Estimates from a network trained on simulations for real and hypothetical materials

formula; space group; theory; predicted E_g [eV]
Na5ScF8; P4_332, #212; ML-hybrid DFT (HSE06); 8.94